Estimated by a model fitted to DFT

{"compound": "hexagonal NaO(10-10) deposited on rhombohedral NiTiO3(0001)", "method": "ML-r2SCAN+rVV10", "ideal work of separation [J/m²]": 1.89}
{"compound": "orthorhombic ZrSi(010) deposited on cubic ScB12(111)", "method": "ML-r2SCAN+rVV10", "ideal work of separation [J/m²]": 3.99}
{"compound": "tetragonal TaP(001) deposited on antiperovskite K3AuO(110)", "method": "ML-r2SCAN+rVV10", "remark": "this method failed a lab check: work of separation", "ideal work of separation [J/m²]": 1.75}
{"compound": "orthorhombic FeB(001) deposited on orthorhombic CuSbS2(001)", "method": "ML-r2SCAN+rVV10", "remark": "this method failed a lab check: work of separation", "ideal work of separation [J/m²]": 1.99}